Surrogate-model predictions

monoclinic TaTe<sub>2</sub>(20-1) deposited on cubic La(111) | surrogate r²SCAN+rVV10 | work per unit area to separate the interface into two free surfaces 1.99 J/m^2
orthorhombic Y<sub>3</sub>Ge<sub>5</sub>(001) deposited on tetragonal BaWO<sub>4</sub>(001) | surrogate r²SCAN+rVV10 (remark: this method failed a lab check: work of separation) | work per unit area to separate the interface into two free surfaces 0.74 J/m^2
tetragonal Cr<sub>5</sub>B<sub>3</sub>(101) deposited on α-CdP<sub>2</sub>(110) | surrogate r²SCAN+rVV10 (remark: this method failed a lab check: work of separation) | work per unit area to separate the interface into two free surfaces 3.14 J/m^2
Pnma Ru4Si3(001) on Pm-3m ZrIr3(100) | surrogate r²SCAN+rVV10 | work per unit area to separate the interface into two free surfaces 4.67 J/m^2